# Predictions of a model fitted to DFT for materials that may not exist (not calculations)

| Formula | Space group | Functional | Predicted energy band gap [eV] |
|---|---|---|---|
| Sc3Zn28FeCo7O41 | P3m1 | ML-DFT-HSE06 | 1.98 |
| SbTaO₄ | P1 | ML-GW (G0W0@r2SCAN) | 4.48 |
| BaPbS2 | P21/c | ML-DFT-HSE06 | 2.35 |
| TlMnPdCl6 | P1 | ML-DFT-HSE06 | 1.47 |